Throughout this document, values are a machine-learned model's estimates of what the named functional would produce, not calculations or measurements. Some random noise has been added.

Q: What is the estimated HSE06 hybrid DFT binding energy (positive if they attract) (between neutral defects) for the hafnium-palladium pair (Hf_i–Pd_Al) in alpha-Al2O3? A: 6.6 eV.
For the binding energy (positive if they attract) (between neutral defects) of a Mg–Mg defect pair (Mg_Ge–Mg_Ge) in Ge, estimated HSE06 hybrid DFT yields 1.3 eV.
The estimated r2SCAN meta-GGA result for the segregation energy of a single H interstitial at the plane of contact between Ti3Rh5 (relaxed from COD 1523696) and Si (111) (remark: an idealized interface) is -0.6 eV.
The relaxed work of separation (impurity left on the energetically preferred surface) that estimated r2SCAN+rVV10 assigns to Cu (111) on B-ended aluminium diboride-type NbB2 (0001) with Zr at a dose of 1.2e15 cm^-2 trapped beneath the film (remark: this method has passed no lab check, and failed one on pairs that react) is 4.2 J/m2.
For the C_i defect at the junction of Li and Ge (100) (remark: an idealized interface), we find the estimated r2SCAN meta-GGA interface segregation energy (lowest-energy interface site minus semiconductor bulk site) to be -3.1 eV.
Modelling one F atom adsorbed on the sheet as a nearest neighbour of an added Co atom on top of the layer in single-layer WS2 with estimated HSE06 hybrid DFT, one finds that the neutral-pair binding energy is 3.8 eV.
Estimated r2SCAN meta-GGA | the Hf_i defect located at the Si (111)/Nb3Ge boundary (remark: an idealized interface) | bulk-to-interface transfer energy (dopant energy at the best interface site minus that in the semiconductor) | about -3.2 eV
Checked the estimated HSE06 hybrid DFT binding energy (positive if they attract) (between neutral defects) for the Ga–B complex (Ga<sub>Si</sub>–B<sub>i</sub>) in zinc-blende SiGe (ordered arrangement of the alloy atoms) and got about 1.10 eV.
At the estimated r2SCAN meta-GGA level, the relaxed work of separation (impurity left on the energetically preferred surface) for the Os (0001)/TiSi2 (010) (C54 type) interface after the addition of a sheet density of 8.6e14 O atoms per cm² (remark: not checked against measurements) is about 1.6 J/m2.
The dopant segregation energy (positive if the dopant prefers the semiconductor interior to every interface site) obtained with estimated r2SCAN meta-GGA for a single As atom replacing Si at the interface of Er on Si (100) (remark: an idealized interface) is about -1.39 eV.
For Au (111) in contact with orthorhombic perovskite-type LaGaO3 (010) across an interface containing F impurities at 1.1e15 cm⁻² (remark: not checked against measurements), the separation energy per unit area (after relaxation, impurity kept on the side that minimizes the energy) at the estimated r2SCAN meta-GGA level of theory is 1.1 J/m2.
Note that the estimated HSE06 hybrid DFT binding energy (positive if they attract) (between neutral defects) for the In-B pair (In_{Si}–Bᵢ) in 4H-carborundum is 2.67 eV.
For SiC (110) (zinc blende type) coated with TiN (001), with a sheet density of 6.5e14 Al atoms per cm² at the boundary (remark: not checked against measurements), the relaxed adhesion energy (work per area to split the interface, minimized over which surface keeps the impurity) expected from estimated r2SCAN meta-GGA is about 1.0 J/m2.
We consider substitutional Ge on the Si site placed at the Sn-on-Si (110) interface (remark: an idealized interface), for which the estimated r2SCAN meta-GGA solute segregation energy (energy with the dopant at its preferred interface site less that with it in the semiconductor) is -0.1 eV.
